A fitted model's guesses for possibly hypothetical materials (not calculations):

[ML-r2SCAN meta-GGA] rubidium niobium sulfide (RbNbS6) [Cc]: static dielectric constant = 8.3
[ML-r²SCAN and r²SCAN+rVV10] Na3Ca6Sb2P5 [P21/m]: static dielectric constant = 14.6
[ML-r²SCAN+U and HSE06] Li12Mn3AsP8O32 [C2/c]: static dielectric constant = 7.8
[ML-r²SCAN and r²SCAN+rVV10] ZrAg2HgSI6 [P-1]: static dielectric constant = 9.7
[ML-r²SCAN+U and HSE06] Ra2SrNpTi4O12 [P1]: static dielectric constant = 42.0
[ML-PBEsol+U] CaTm4Cd3In3CuSe12 [C2/c]: static dielectric constant = 28.2
[ML-r2SCAN meta-GGA] C9H13NO10 [P-1]: static dielectric constant = 4.66
[ML-r2SCAN meta-GGA] CdSb4O9 [P2/c]: static dielectric constant = 16.9